These calculated values have been blurred a little, so none is exact.

For 1L-ZrSe2/1L-PtSeTe (remark: unreliable, as it has next to no gap), we find the approximate r2SCAN+rVV10 with HSE06 band edges conduction-band offset (ZrSe2 minus PtSeTe) to be about -1.18 eV.
For MgPSe3 on SnS, the conduction-band offset (MgPSe3 minus SnS) expected from approximate r2SCAN+rVV10 with HSE06 band edges is -0.55 eV.
Approximate r2SCAN+rVV10 with HSE06 band edges conduction-band offset (SrFI minus BiBrTe) for 1L-SrFI/1L-BiBrTe: 2.83 eV.
Question: For 1L-MoSeTe/1L-Bi2Se3 (remark: unreliable, as it has next to no gap), what is the conduction-band offset (MoSeTe minus Bi2Se3) in approximate r2SCAN+rVV10 with HSE06 band edges? Answer: 1.56 eV.
With exchange and correlation described by approximate r2SCAN+rVV10 with HSE06 band edges, the conduction-band offset (WSeS minus HfS2) for 1L-WSeS/1L-HfS2 is 0.9 eV.
We report the approximate r2SCAN+rVV10 with HSE06 band edges conduction-band offset (SnSe minus PbI2) for 1L-SnSe/1L-PbI2 as about 1.31 eV.
The conduction-band offset (BN minus LaOI) for BN on LaOI, according to approximate r2SCAN+rVV10 with HSE06 band edges, is about 1.43 eV.
Q: What is the approximate r2SCAN+rVV10 with HSE06 band edges conduction-band offset (GaS minus WTeS) for 1L-GaS/1L-WTeS? A: 0.83 eV.
This section concerns 1L-BiITe/1L-PtSe2, whose conduction-band offset (BiITe minus PtSe2) in approximate r2SCAN+rVV10 with HSE06 band edges is about -0.7 eV.
We report the approximate r2SCAN+rVV10 with HSE06 band edges conduction-band offset (BN minus Cu2WS4) for 1L-BN/1L-Cu2WS4 as 2.82 eV.
Density functional theory with approximate r2SCAN+rVV10 with HSE06 band edges puts the conduction-band offset (WSeS minus WSSe) for 1L-WSeS/1L-WSSe at -1.00 eV.
In this work, the conduction-band offset (MgBr2 minus MoS2) for 1L-MgBr2/1L-MoS2 at the approximate r2SCAN+rVV10 with HSE06 band edges level is about 2.1 eV.
Approximate r2SCAN+rVV10 with HSE06 band edges | Sb2Te2Se on HfS3 | conduction-band offset (Sb2Te2Se minus HfS3) | about 0.49 eV
Q: What is the approximate r2SCAN+rVV10 with HSE06 band edges conduction-band offset (PtSeTe minus MoTeS) for PtSeTe on MoTeS (remark: unreliable, as it has next to no gap)? A: about 0.94 eV.
Density functional theory with approximate r2SCAN+rVV10 with HSE06 band edges puts the conduction-band offset (GaS minus WTe2) for GaS on WTe2 at -0.16 eV.
